These calculated values have been blurred a little, so none is exact.

Within approximate PBE0, the (+/0) defect level above the top of the valence band for F on O's site next to a vacancy of O in alpha-quartz SiO2 (P3221) comes to 5.55 eV.
With the approximate r2SCAN meta-GGA functional, the (+/0) defect level above the top of the valence band for Al on Hf's site next to Y on Hf's site in HfO2 (Pca21) (remark: the host may rearrange around Al_Hf–Y_Hf(+1)) works out to -0.1 eV.
Using approximate PBE0, we find that the (0/−) defect level above the top of the valence band for a zirconium-for-silicon substitution in β-Si$_{3}$N$_{4}$ is 4.8 eV.
If you need the (2+/+) defect level above the top of the valence band for a defect pair of an aluminum-for-hafnium substitution and a tungsten-for-hafnium substitution in HfZrO$_{4}$ (Pc, chemically ordered alloy), approximate r2SCAN meta-GGA gives about 0.3 eV.
If approximate HSE06 hybrid DFT is used for a defect pair of a fluorine-for-oxygen substitution and a fluorine-for-oxygen substitution in β-Ga$_{2}$O$_{3}$ (remark: at or just beyond a band edge in HSE06), the resulting (2+/0) defect level above the top of the valence band is about 3.7 eV.
The predicted (2+/+) defect level above the top of the valence band for a defect pair of an iron-for-gallium substitution and a hydrogen interstitial in beta-Ga$_{2}$O$_{3}$, using approximate PBE0, is 1.31 eV.
Approximate HSE06 hybrid DFT | a defect pair of an aluminum-for-gallium substitution and a titanium-for-gallium substitution in beta-Ga$_{2}$O$_{3}$ | (+/0) defect level above the top of the valence band | 3.9 eV
The (0/2−) defect level above the top of the valence band obtained with approximate PBE0 for a strontium-for-hafnium substitution in HfZrO$_{4}$ (Pc, chemically ordered alloy) is about 1.59 eV.
We consider a defect pair of a silicon-for-aluminum substitution and a hydrogen interstitial in zincblende AlAs (F$\bar{4}$3m), for which the approximate r2SCAN meta-GGA (2+/0) defect level above the top of the valence band is 0.41 eV.
For a defect pair of an oxygen-for-nitrogen substitution and a missing nitrogen atom in c-BN (remark: O_N–v_N can rearrange into a lower defect), the (2+/0) defect level above the top of the valence band expected from approximate PBE0 is about 3.91 eV.
Within approximate HSE06 hybrid DFT, the (0/−) defect level above the top of the valence band for a tungsten-for-hafnium substitution in ferroelectric orthorhombic HfO$_{2}$ comes to 5.40 eV.
The table lists the approximate r2SCAN meta-GGA (+/0) defect level above the top of the valence band for a defect pair of a hafnium-for-silicon substitution and a tin-for-silicon substitution in low quartz (SiO$_{2}$) as -0.12 eV.
Modelling Zr vacancy in HfZrO4 (Pc, an ordered alloy) (remark: v_Zr(0) can rearrange into a lower defect; the host may rearrange around v_Zr(0); the host may rearrange around v_Zr(-1); v_Zr can rearrange into a lower defect) with approximate HSE06 hybrid DFT, one finds that the (0/−) defect level above the top of the valence band is 1.84 eV.
Going by approximate r2SCAN meta-GGA, the (5+/3+) defect level above the top of the valence band for a defect pair of a nitrogen-for-oxygen substitution and a silicon-for-lanthanum substitution in hexagonal La$_{2}$O$_{3}$ (P$\bar{3}$m1) (remark: N_O–Si_La(+5) may not be converged) should be about 0.8 eV.
Approximate PBE0 | a defect pair of a chlorine-for-oxygen substitution and a lithium-for-gallium substitution in monoclinic Ga$_{2}$O$_{3}$ | (+/0) defect level above the top of the valence band | 1.36 eV
Our approximate HSE06 hybrid DFT estimate of the (−/3−) defect level above the top of the valence band for Ge on La's site next to interstitial O in hexagonal La2O3 (P-3m1) (remark: the host may rearrange around Ge_La–O_i(-3)) is 3.71 eV.
Within the approximate r2SCAN meta-GGA approximation, the (4+/3+) defect level above the top of the valence band for a defect pair of a nitrogen-for-oxygen substitution and a missing gallium atom in β-Ga$_{2}$O$_{3}$ (remark: N_O–v_Ga can rearrange into a lower defect) takes the value about 1.28 eV.
The table lists the approximate HSE06 hybrid DFT (3+/+) defect level above the top of the valence band for a defect pair of a nitrogen-for-oxygen substitution and an yttrium-for-aluminum substitution in sapphire (Al$_{2}$O$_{3}$) (remark: the host may rearrange around N_O–Y_Al(+3)) as 1.18 eV.
